At the ML-r²SCAN+rVV10 level, Cr1 Fe1 Ge1 O5 in #188 shows an isotropic average of the lattice thermal conductivity tensor at 300 K without isotopic disorder (phonon Boltzmann equation, r2SCAN meta-GGA) of 17.2 W m-1 K-1.

At the ML-r²SCAN+rVV10 level, Cs1 In3 Sb2 Te2 in #119 (temperature: 300) shows an isotropic average of the lattice thermal conductivity tensor at 300 K without isotopic disorder (phonon Boltzmann equation, r2SCAN meta-GGA) of 1.73 W m-1 K-1.

At the ML-r2SCAN level, Al1 La1 O3 in #167 (temperature: 300) shows an isotropic average of the lattice thermal conductivity tensor at 300 K without isotopic disorder (phonon Boltzmann equation, r2SCAN meta-GGA) of 10.0 W m-1 K-1.

According to ML-r2SCAN, Ag1 Na1 O1 in #139 has an isotropic average of the lattice thermal conductivity tensor at 300 K without isotopic disorder (phonon Boltzmann equation, r2SCAN meta-GGA) of 4.7 W m-1 K-1.

According to ML-r2SCAN, NaSc2Be2GeN5 in I-4 (temperature: 300) has an isotropic average of the lattice thermal conductivity tensor at 300 K without isotopic disorder (phonon Boltzmann equation, r2SCAN meta-GGA) of 11.7 W m-1 K-1.

According to ML-r²SCAN+rVV10, Na2S in Fm-3m (at 300 K) has a lattice contribution to thermal conductivity in the isotopically pure limit of 7.0 W m-1 K-1.

According to ML-r²SCAN+U, Al4 Co1 La2 O10 in #14 (at 300 K) has a lattice contribution to thermal conductivity in the isotopically pure limit of 2.40 W m-1 K-1.

According to ML-r2SCAN, O6 Si1 Sr2 Ti1 in #11 has an isotropic average of the lattice thermal conductivity tensor at 300 K without isotopic disorder (phonon Boltzmann equation, r2SCAN meta-GGA) of 3.4 W m-1 K-1.

At the ML-r2SCAN level, Na1 O2 Tm1 in #166 (at 300 K) shows a lattice contribution to thermal conductivity in the isotopically pure limit of 10.0 W m-1 K-1.

At the ML-r²SCAN+U level, Ca8 Fe2 Ru2 S13 in #12 (at 300 K) shows a lattice contribution to thermal conductivity in the isotopically pure limit of 1.99 W m-1 K-1.

According to ML-r²SCAN+rVV10, Cs1 In1 S2 in #15 has an isotropic average of the lattice thermal conductivity tensor at 300 K without isotopic disorder (phonon Boltzmann equation, r2SCAN meta-GGA) of 0.94 W m-1 K-1.

At the ML-r2SCAN level, Cu1 La1 Sr1 Te3 in #62 (at 300 K) shows a lattice contribution to thermal conductivity in the isotopically pure limit of 1.00 W m-1 K-1.

According to ML-r2SCAN, Am1 O6 Sr2 Ta1 in #14 (temperature: 300) has an isotropic average of the lattice thermal conductivity tensor at 300 K without isotopic disorder (phonon Boltzmann equation, r2SCAN meta-GGA) of 2.65 W m-1 K-1.

According to ML-r²SCAN+rVV10, HgCd7Se8 in F-43m (at 300 K) has a lattice contribution to thermal conductivity in the isotopically pure limit of 1.81 W m-1 K-1.

At the ML-r2SCAN level, Au1 O6 P1 Zn2 in #123 (at 300 K) shows a lattice contribution to thermal conductivity in the isotopically pure limit of 3.6 W m-1 K-1.

At the ML-r2SCAN level, Cs4 O7 Rb2 Ti2 in #14 (temperature: 300) shows an isotropic average of the lattice thermal conductivity tensor at 300 K without isotopic disorder (phonon Boltzmann equation, r2SCAN meta-GGA) of 0.52 W m-1 K-1.

At the ML-r2SCAN level, Be1 Gd2 O5 Sr1 in #62 (at 300 K) shows a lattice contribution to thermal conductivity in the isotopically pure limit of 2.71 W m-1 K-1.

According to ML-r2SCAN, Ba1 Lu2 Te4 in #62 (temperature: 300) has an isotropic average of the lattice thermal conductivity tensor at 300 K without isotopic disorder (phonon Boltzmann equation, r2SCAN meta-GGA) of 1.72 W m-1 K-1.

According to ML-r2SCAN, Al1 Be4 C2 N1 in #186 (temperature: 300) has an isotropic average of the lattice thermal conductivity tensor at 300 K without isotopic disorder (phonon Boltzmann equation, r2SCAN meta-GGA) of 33 W m-1 K-1.

According to ML-r²SCAN+U, ordered Sr0.5Ca0.5RuO4 in #164 (at 300 K) has a lattice contribution to thermal conductivity in the isotopically pure limit of 1.19 W m-1 K-1.

At the ML-r²SCAN+rVV10 level, Hf(TeO3)2 in P21/c (temperature: 300) shows an isotropic average of the lattice thermal conductivity tensor at 300 K without isotopic disorder (phonon Boltzmann equation, r2SCAN meta-GGA) of 1.52 W m-1 K-1.

At the ML-r2SCAN level, Ga12BiAs11 in P3m1 shows an isotropic average of the lattice thermal conductivity tensor at 300 K without isotopic disorder (phonon Boltzmann equation, r2SCAN meta-GGA) of 19.9 W m-1 K-1.

At the ML-r²SCAN+U level, Ca2 Mn1 O5 Ti1 in #46 (at 300 K) shows a lattice contribution to thermal conductivity in the isotopically pure limit of 2.76 W m-1 K-1.

At the ML-r2SCAN level, K2 O6 S2 W1 in #62 (at 300 K) shows a lattice contribution to thermal conductivity in the isotopically pure limit of 0.88 W m-1 K-1.

At the ML-r2SCAN level, Ge1 Mg6 O8 in #225 (at 300 K) shows a lattice contribution to thermal conductivity in the isotopically pure limit of 15.8 W m-1 K-1.

According to ML-r²SCAN+U, Al1 Bi1 Mn1 O5 in #2 (at 300 K) has a lattice contribution to thermal conductivity in the isotopically pure limit of 7.2 W m-1 K-1.

According to ML-r2SCAN, Ba6 H26 Mg7 in #71 (at 300 K) has a lattice contribution to thermal conductivity in the isotopically pure limit of 3.6 W m-1 K-1.

According to ML-r2SCAN, Be1 N2 Th1 in #4 (at 300 K) has a lattice contribution to thermal conductivity in the isotopically pure limit of 4.6 W m-1 K-1.

At the ML-r2SCAN level, CuScSeS in Cc shows an isotropic average of the lattice thermal conductivity tensor at 300 K without isotopic disorder (phonon Boltzmann equation, r2SCAN meta-GGA) of 2.67 W m-1 K-1.

According to ML-r²SCAN+rVV10, Li3 Sb3 Se1 Sn1 Te6 in #146 has an isotropic average of the lattice thermal conductivity tensor at 300 K without isotopic disorder (phonon Boltzmann equation, r2SCAN meta-GGA) of 0.82 W m-1 K-1.

According to ML-r2SCAN, KHgBiSe3 in C2/c (temperature: 300) has an isotropic average of the lattice thermal conductivity tensor at 300 K without isotopic disorder (phonon Boltzmann equation, r2SCAN meta-GGA) of 0.48 W m-1 K-1.

At the ML-r2SCAN level, O5 Sr2 Y2 in #58 shows an isotropic average of the lattice thermal conductivity tensor at 300 K without isotopic disorder (phonon Boltzmann equation, r2SCAN meta-GGA) of 4.5 W m-1 K-1.